Surrogate-model predictions

| Compound | Symmetry | System | Theory | Remark | Result |
|---|---|---|---|---|---|
| cubic ZnSe | - | nearest-neighbour configuration of the Cl_i defect and a single Na atom replacing Zn | ML-predicted HSE06 | shallow levels aren't counted | -1/-2 level relative to the VBM 1.23 eV |
| 4H-SiC | - | nearest-neighbor pair of an extra, interstitial Mn atom and Al at a C site | estimated HSE06 | shallow levels aren't counted | (+1/0) level measured from the valence band maximum 1.78 eV |
| bixbyite In2O3 | Ia-3 | Mo substituting for In beside Ca substituting for In | ML-estimated HSE06 | shallow levels aren't counted | +2/+1 ionization level above the VBM 2.02 eV |
| tetragonal SrTiO3 | - | Ge_Sr-N_O complex | estimated HSE06 | shallow levels aren't counted | +8/+7 thermodynamic level (from VBM) 0.31 eV |
| CaF2 | Fm-3m | 1NN complex of a single Zr atom replacing Ca with Cl at a site normally held by F | ML-estimated HSE06 | shallow levels aren't counted | transition level above valence band (+3/+2) 0.71 eV |
| polar orthorhombic HfO2 | - | Y replacing a Hf atom beside Cd substituting for Hf | ML-estimated HSE06 | shallow levels aren't counted | position of the +1/0 level above the VBM 0.54 eV |
| zircon, ZrSiO4 | - | complex of substitutional P on the Si sublattice and Re replacing a Zr atom | surrogate HSE06 | shallow levels aren't counted | ε(0/-1) above the valence band maximum 5.33 eV |
| bromellite (beryllia) | - | vanadium interstitial defect next to a Hf-on-Be substitution | ML-estimated HSE06 | shallow levels aren't counted | transition level above valence band (+3/+2) 4.92 eV |
| α-GaN | - | Si substituting for N paired with Ti substituting for Ga | surrogate HSE06 | shallow levels aren't counted | transition level above valence band (+2/+1) 0.63 eV |
| sinoite (Si2N2O) | - | Ti-on-Si substitution next to S on the O sublattice | ML-HSE06 | shallow levels aren't counted | energy of the +3/+2 transition above the valence band top 0.39 eV |
| SiGe, ordered as zinc blende (the real alloy is random) | - | Mg_Si-F_i complex | ML-estimated HSE06 | shallow levels aren't counted | transition level above valence band (+1/0) 0.07 eV |
| monoclinic ZrO2 | - | P_Zr-Zr_O complex | surrogate HSE06 | shallow levels aren't counted | (-1/-2) level measured from the valence band maximum 4.71 eV |
| 2H-WSe2 | - | F_Se-V_Se pair | estimated HSE06 | shallow levels aren't counted | ε(0/-1) above the valence band maximum 1.09 eV |
| InGaZnO4 | P2/m | nearest-neighbour pair of the N-on-O substitution and Ti substituting for Ga, an ordered alloy | surrogate HSE06 | shallow levels aren't counted | transition level above valence band (+6/+5) 0.24 eV |
| diamond cubic Si | Fd-3m | I on Si's site next to interstitial Cr | surrogate HSE06 | shallow levels aren't counted | transition level above valence band (+2/+1) 0.35 eV |
| monoclinic gallium sesquioxide | - | vanadium interstitial next to substitutional Zr on the Ga site | ML-estimated DFT-HSE06 | shallow levels aren't counted | (2+/3+) triple donor level above the valence band 2.75 eV |